All values below are estimates from a machine-learned model of what the named method would give, not calculations or measurements. Some random noise has been added.

If you need the interstitial trapping energy for the complex formed when one sulfur atom in an interstitial position joins a monovacancy with three Sn substituted in its first shell in α-germanium (remark: all defects neutral), ML-estimated HSE06 gives about 2.9 eV.
Question: For a ruthenium-vacancy complex in Ge, what is the E$_{b}$ (positive if bound) for neutral pair from neutral constituents in ML-estimated HSE06? Answer: 1.6 eV.
The binding energy (positive if they attract) (between neutral defects) obtained with ML-estimated HSE06 for a W substitutional next to a Zr substitutional in α-germanium is 1.4 eV.
Question: For the dopant-decorated vacancy Te2V in diamond cubic Si (Fd-3m, #227) with fluorine at an interstitial site attached, what is the interstitial binding energy (relative to the existing neutral cluster and a distant neutral interstitial, positive if bound) in ML-estimated HSE06? Answer: about 2.7 eV.
Estimated interstitial detachment energy (cost of moving the added interstitial far from the cluster, all species neutral) for diamond-cubic Ge (Fd-3m) containing one tungsten atom in an interstitial position attached to a monovacancy with three B substituted in its first shell (ML-estimated HSE06): about 5.1 eV.
Density functional theory with ML-estimated HSE06 puts the complex binding energy for neutral pair from neutral constituents (positive means attraction) for a defect pair of a substitutional barium impurity and hydrogen at an interstitial site (Ba_{Ge}–H_{i}) in diamond-cubic Ge at about 1.9 eV.
The ML-estimated HSE06 number for the stepwise interstitial binding energy of an interstitial tungsten atom trapped by the dopant-decorated vacancy S3V in diamond-cubic Ge (Fd-3m, no. 227) (remark: all defects neutral) is 2.0 eV.
The binding energy of the complex (neutral pair from neutral constituents, isolated defects minus complex) obtained with ML-estimated HSE06 for interstitial vanadium neighboring a S substitutional on Si in zinc-blende GeSi (F-43m, compositionally ordered alloy) is 1.00 eV.
For the binding energy (positive if they attract) (between neutral defects) of the gold–sodium complex (Au_Si–Na_Ge) in zinc-blende Si₀.₅Ge₀.₅ (ordered alloy structure), ML-estimated HSE06 yields about 1.47 eV.
The ML-estimated HSE06 data give the cluster binding energy (isolated neutral vacancy and dopants minus the neutral cluster) for a vacancy decorated with three Si on adjacent substitutional sites in α-germanium as 0.19 eV.
When the Cl_i defect trapped by the Mg3V cluster in diamond cubic Si (Fd-3m) is treated with ML-estimated HSE06, the interstitial detachment energy (cost of moving the added interstitial far from the cluster, all species neutral) is 4.1 eV.
For reference, the ML-estimated HSE06 incremental binding energy (separate cluster and interstitial minus the combined complex, all neutral) for a cluster of four C substituted next to a vacancy in diamond cubic Si (Fd-3m) after capturing the Mo_i defect is 2.42 eV.
ML-estimated HSE06 puts the interstitial trapping energy for interstitial niobium added to the vacancy-centred Mg4V cluster in diamond-cubic Ge (Fd-3m) (remark: all defects neutral) at 2.14 eV.
ML-estimated HSE06 puts the binding energy E_b (neutral defects, positive means attraction) for the vacancy-silver pair (VGe–AgGe) in zinc-blende Si₀.₅Ge₀.₅ (ordered alloy) at 2.3 eV.
